Estimated by a model fitted to DFT

With estimated r2SCAN+rVV10, we obtain for a film of tetragonal Ti$_2$N(110) on tetragonal W$_2$B(101) a work per unit area to separate the interface into two free surfaces of 4.78 J/m².
With estimated r2SCAN+rVV10, we obtain for a film of orthorhombic PtSi(011) on hexagonal MoSe$_2$(0001) (remark: this method failed a lab check: work of separation) a work per unit area to separate the interface into two free surfaces of 0.65 J/m².
With estimated r2SCAN+rVV10, we obtain for a film of tetragonal NbAs(001) on tetragonal Mo$_3$B$_2$(110) a work per unit area to separate the interface into two free surfaces of 5.12 J/m².
Calculations on P-4m2 AlInAs2(001) [zincblende (100)] on Pnma CaZrO3(010) with estimated r2SCAN+rVV10 yield a work per unit area to separate the interface into two free surfaces of 1.22 J/m².
Calculations on a film of tetragonal W$_5$Si$_3$(101) on fcc Pb(111) with estimated r2SCAN+rVV10 yield a work per unit area to separate the interface into two free surfaces of 2 J/m².
With estimated r2SCAN+rVV10, we obtain for a film of hexagonal Sm(0001) on monoclinic Nb$_6$C$_5$(11$\bar{1}$) a work per unit area to separate the interface into two free surfaces of 3.32 J/m².
With estimated r2SCAN+rVV10, we obtain for a film of cubic GaSb(110) on rhombohedral NaRhO$_2$(10$\bar{1}$4) a work per unit area to separate the interface into two free surfaces of 1.23 J/m².
Calculations on a film of cubic HfB$_{12}$(110) on CaCu5-type ThIr$_5$(10$\bar{1}$0) with estimated r2SCAN+rVV10 yield a work per unit area to separate the interface into two free surfaces of 4.23 J/m².
Calculations on a film of rhombohedral SrSn$_2$As$_2$(0001) on cubic LiCl(100) with estimated r2SCAN+rVV10 (remark: this method failed a lab check: work of separation) yield a work per unit area to separate the interface into two free surfaces of 0.26 J/m².
With estimated r2SCAN+rVV10, we obtain for a film of hexagonal LaZn$_5$(10$\bar{1}$0) on tetragonal KInTe$_2$(110) (remark: this method failed a lab check: work of separation) a work per unit area to separate the interface into two free surfaces of 1.54 J/m².
Calculations on I4/mmm SrGa4(101) on Pm-3m YZn(110) with estimated r2SCAN+rVV10 yield a work per unit area to separate the interface into two free surfaces of 2.38 J/m².
Calculations on a film of orthorhombic LaFeO$_3$(100) on cubic CdSe(110) with estimated r2SCAN+rVV10 yield a work per unit area to separate the interface into two free surfaces of 0.69 J/m².
With estimated r2SCAN+rVV10, we obtain for I4/mcm Co2B(101) on Fm-3m Cu(111) a work per unit area to separate the interface into two free surfaces of 3.47 J/m².
With estimated r2SCAN+rVV10, we obtain for a film of orthorhombic AuSn$_4$(001) on hexagonal WSe$_2$(0001) (remark: this method failed a lab check: work of separation) a work per unit area to separate the interface into two free surfaces of 0.38 J/m².
With estimated r2SCAN+rVV10, we obtain for a film of cubic RuAl(110) on orthorhombic Ba$_2$PdF$_6$(100) (remark: this method failed a lab check: work of separation) a work per unit area to separate the interface into two free surfaces of 0.98 J/m².
Calculations on a film of tetragonal TiAl$_3$(101) on hexagonal MoTe$_2$(0001) with estimated r2SCAN+rVV10 (remark: this method failed a lab check: work of separation) yield a work per unit area to separate the interface into two free surfaces of 0.83 J/m².
Calculations on a film of α-Po(100) on hexagonal LiO(11$\bar{2}$0) with estimated r2SCAN+rVV10 (remark: this method failed a lab check: work of separation) yield a work per unit area to separate the interface into two free surfaces of 0.67 J/m².
Calculations on R-3m Ba3Nb2O8(0001) on Fm-3m CaF2(111) with estimated r2SCAN+rVV10 yield a work per unit area to separate the interface into two free surfaces of 0.31 J/m².
With estimated r2SCAN+rVV10, we obtain for a film of cubic FeNi$_3$(100) on antifluorite Rh$_2$P(111) a work per unit area to separate the interface into two free surfaces of 3.35 J/m².
With estimated r2SCAN+rVV10, we obtain for a film of orthorhombic SrH$_2$(011) on orthorhombic Y$_3$TaO$_7$(100) a work per unit area to separate the interface into two free surfaces of 1.25 J/m².
With estimated r2SCAN+rVV10, we obtain for a film of hexagonal WC(10$\bar{1}$1) on TiO$_2$(101) [I4$_1$/amd] (remark: this method failed a lab check: work of separation) a work per unit area to separate the interface into two free surfaces of 2.15 J/m².
Calculations on a film of cubic NaCl(100) on rhombohedral Ba$_2$NF(10$\bar{1}$4) with estimated r2SCAN+rVV10 yield a work per unit area to separate the interface into two free surfaces of 0.59 J/m².
Calculations on a film of tetragonal MnPd(110) on orthorhombic Ca$_3$AsN(100) with estimated r2SCAN+rVV10 (remark: this method failed a lab check: work of separation) yield a work per unit area to separate the interface into two free surfaces of 1.27 J/m².
With estimated r2SCAN+rVV10, we obtain for a film of L10 NbIr(101) on β-PbF$_2$(111) (remark: this method failed a lab check: work of separation) a work per unit area to separate the interface into two free surfaces of 1.4 J/m².